{"formula": "VNi2O3", "sg": "Immm, orthorhombic", "xc": "ML-r2SCAN+U", "average electron effective mass [m_e]": 2.64}
{"formula": "K2H2S", "sg": "I4/mmm, tetragonal", "xc": "ML-r²SCAN", "average electron effective mass [m_e]": 0.69}
{"formula": "Ag4HgGe2S7", "sg": "Cc", "case": "carriers: both", "xc": "ML-HSE06 with spin-orbit coupling where it matters, over all directions", "average electron effective mass [m_e]": 0.209}
{"formula": "AlCoSc3Se7", "sg": "P6_3, hexagonal", "xc": "ML-r²SCAN", "average electron effective mass [m_e]": 6.3}